Values estimated by a neural network for materials that may not exist (not calculations)

Compound  Symmetry  System  Method  Remark  Result
CaMg2  I4/mmm  (105) slab  ML-DFT (r2SCAN)  -  surface energy σ 0.7 J/m^2
strontium fluoroberyllate  I41/amd  -  ML-DFT (r2SCAN)  without LO-TO splitting  highest-frequency Γ mode without LO–TO splitting 833 cm-1